Rough figures, taken from calculations and perturbed at random

AlN, Zn–Hf complex (Zn_Al–Hf_Al)
functional: approximate HSE06
binding energy of the complex (positive = bound) for neutral defects: 4.31 eV